Predictions of a model fitted to DFT (not simulated directly)

We ran ML-r2SCAN+rVV10 with HSE06 band edges on Ta(110) on top of MgSiN$_2$(010) and found that its electron Schottky barrier is 2.5 eV.
We ran ML-r²SCAN on AgAu$_5$Zn$_4$ (P4/mmm) and found that its modulus of rigidity is 22 GPa.
We ran ML-r²SCAN on OsAsS (P2$_1$) and found that its optical dielectric constant calculated with r2SCAN is 16.
We ran ML-r2SCAN with hybrid band edges on amorphous Al0.8Y0.2O1.5 on InAlAs2 (remark: a learned potential made the glass; this method failed a lab check) and found that its electron tunneling barrier is 1.9 eV.
When the Pt(111)–monolayer PdSe$_2$ interface is calculated with ML-r2SCAN+rVV10, the work of adhesion W$_{adh}$ for rigid separation is 1.8 J/m^2.
When YPd3 on ZnO(0001) is calculated with ML-r2SCAN with HSE06 band edges (remark: this method failed a lab check), the electron Schottky barrier is -0.5 eV.
When Ni(001) on top of corundum-type In$_2$O$_3$(11$\bar{2}$0) is calculated with ML-r2SCAN+rVV10 with HSE06 band edges, the electron Schottky barrier is -0.5 eV.
We ran ML-r2SCAN+rVV10 with HSE06 band edges on Cu(111) on top of La$_2$O$_3$(0001) and found that its electron Schottky barrier is 2.3 eV.
When Ca$_2$AlSi (P2$_1$/m) is calculated with ML-r2SCAN, quasi-harmonic to first order, the average linear CTE at 300 K (r2SCAN) is 14 10⁻⁶/K.
We ran ML-r²SCAN on a neutral O vacancy defect in Ca$_3$Ag(CO$_3$)$_4$ (C2) (O-rich) and found that its defect formation energy is 1.3 eV.
We ran ML-r²SCAN on the Cu–As exchange defect in As$_2$Cu(SeO$_3$)$_4$ (P2$_1$/c) (charge: 0) and found that its energy cost of swapping two nearby atoms is 1.7 eV.
We ran ML-r²SCAN on the Zr$_2$CuGa$_2$(221) surface (P4/mbm) and found that its vacuum work function is 4.1 eV.
We ran ML-r²SCAN on Ga$_{8.7}$In$_{8.3}$W$_{8.7}$Hf$_{7.7}$O$_{66.7}$ glass (remark: a learned potential made the glass) and found that its total dielectric constant (electronic + ionic) is 14.
When amorphous SiO2/HfO2 with an oxide layer of Rb, at 10.9×10¹⁴ cations/cm² is calculated with ML-r²SCAN (remark: a learned potential made the glass; this method failed a lab check; the HfO2 is largely crystalline), the ΔV$_T$ is -2.19 V.
When Ba2CaAgHf3TaO12 (P1) is calculated with ML-HSE06, the electronic contribution to the dielectric constant is 4.2.
When NbMnAl (Imma) is calculated with ML-r²SCAN, the predicted energy band gap is 0.0 eV.
When La2Ti3Cr6Pd4 (Imm2) is calculated with ML-r²SCAN, the bulk resistivity at room temperature is 122 μΩ·cm.
When the Pb$_{0.5}$Ba$_{0.5}$HfO$_3$/PbSnO$_3$ interface (substrate: YInO$_3$(001)) is calculated with an ML model of a dielectric-dependent hybrid + spin-orbit coupling (remark: this method failed a lab check), the valence band offset ΔE$_v$ (positive if lower in PbSnO$_3$) is 0.0 eV.
We ran ML-r2SCAN+U on BiMn3(InO3)4 (P-31c) and found that its predicted energy band gap is 1.0 eV.
We ran ML-DD-RSH-CAM on P substituting for S in strontium trisulfide (SrS$_3$) (Aea2) (remark: further charges may be stable) and found that its transition level ε(+1/0) measured from the VBM is 0.3 eV.
We ran ML-r2SCAN+rVV10 on the Ti$_3$FeSn$_2$(10$\bar{1}$2) surface (P$\bar{3}$m1) and found that its surface energy per unit area is 1.5 J/m^2.
When a-Hf$_{0.9}$Sr$_{0.1}$O$_{1.63}$N$_{0.18}$ on top of SiGe$_3$ is calculated with ML-r2SCAN with hybrid band edges (remark: a learned potential made the glass; this method failed a lab check), the electron tunneling barrier is 2.2 eV.
When bismuth-antimony-phosphorus-selenium glass (19 at.% Bi, 28 at.% Sb, 18 at.% P and 35 at.% Se) is calculated with ML-r2SCAN+rVV10 (remark: a learned potential made the glass), the Young's modulus (Y) is 26 GPa.
When a film of Lu$_5$Si$_3$ on Si(110), with interfacial In is calculated with ML-r2SCAN with HSE06 band edges (remark: this method failed a lab check), the electron Schottky barrier is 0.4 eV.